Machine-learning estimates, not calculations

According to ML-predicted HSE06, Ag on the Al sublattice as a nearest neighbour of the Hf-on-Al substitution in wurtzite AlN has a E_B (neutral) of 4.5 eV.
According to estimated HSE06, the Ti_Ga-Y_Ga complex in β-Ga2O3 [C2/m] has a binding energy for Ti_Ga(+1) + Y_Ga(0) → Ti_Ga–Y_Ga(+1) of 0.14 eV.